Estimates, from a fitted model

For each compound: ML-estimated bulk modulus [gigapascals]; ML-estimated melting point [K]; ML-estimated volume per atom [Å³ per atom]; ML-estimated formation enthalpy [eV/atom]; ML-estimated shear modulus [gigapascals]
Mn<sub>3</sub>Cu<sub>0.46</sub>Pd<sub>0.54</sub>N<sub>0.92</sub> = 128 1403 12.38 -0.34 79
MgTe0.8Se0.2 = 41.8 1471 31.2 -1.15 13.3
NbAlC<sub>2</sub>Ru = 228 2051 11.57 -0.39 111
GeRh<sub>2</sub>O<sub>5</sub> = 191 1723 10.76 -1.29 76
NaZnCl<sub>3</sub> = 18.0 564 24.3 -1.70 8.2
Fe<sub>3</sub>W<sub>3</sub>N = 307 1823 12.07 -0.11 126
Hf<sub>0.95</sub>Zr<sub>0.05</sub>Ge<sub>0.98</sub> (Fm-3m, #225) = 136 2091 18.42 -0.76 69
BaMg<sub>2</sub>PtSe<sub>4</sub> = 45.9 1402 25.2 -1.33 21.5
LiSi2Sr3S8 = 41.8 1404 23.0 -1.69 21.6
BaNi<sub>2</sub>As<sub>1.9</sub>P<sub>0.1</sub> (I4/mmm, #139) = 65 1418 20.0 -0.73 30.4
NiC<sub>2</sub> = 224 1413 8.27 0.33 101
BaGeS<sub>3</sub> = 30.0 1245 26.7 -1.37 15.8
Sr<sub>2</sub>FeSi<sub>2</sub>O<sub>7</sub> = 101 1755 14.04 -3.06 41.3
Ir4P12Y = 182 1812 15.68 -0.76 97
Cl<sub>9</sub>C<sub>4</sub>SNO<sub>4</sub> = 8.3 282 21.3 -0.43 4.14
GaN<sub>2</sub>Ti<sub>2</sub> = 180 1886 11.46 -1.39 108
Ti<sub>0.88</sub>V<sub>0.12</sub> = 104 1616 17.13 0.01 38.2
NbTa<sub>2</sub> = 193 3009 18.09 -0.04 58
ZnN2 = 80 1004 12.82 0.12 36.4
Fe<sub>2</sub>PbO<sub>4</sub> = 72 1464 14.20 -1.52 30.6
Cu<sub>2</sub>MoO<sub>6</sub> = 53 1088 13.35 -1.21 26.9
SrPd<sub>2</sub>Se<sub>4</sub> = 43.4 1107 23.6 -0.81 18.0
RbCaMg<sub>2</sub>F<sub>7</sub> = 65 1310 13.72 -3.82 36.4
Sc<sub>3</sub>CrC<sub>4</sub> = 178 2446 11.47 -0.62 115
CrTa<sub>0.05</sub>Nb<sub>0.95</sub>O<sub>4</sub> = 178 2130 11.00 -2.69 101
Ba(TiO<sub>3</sub>)<sub>2</sub> = 121 1819 12.84 -3.20 64
InO = 93 1596 17.51 -1.59 28.6
Sr<sub>4</sub>Sn<sub>3</sub>Au<sub>5</sub> = 58 1327 26.0 -0.67 23.7
Ni<sub>0.6</sub>Co<sub>0.4</sub>Si = 176 1292 11.77 -0.46 87
Yb2Hf9Cr2Sb18 = 94 1540 23.6 -0.62 44.9
LaNi<sub>4.36</sub>C<sub>0.64</sub> = 144 1518 13.64 -0.28 57
Sc<sub>0.352</sub>Ni<sub>2.01</sub>PPt<sub>0.528</sub> = 198 1507 12.30 -0.71 70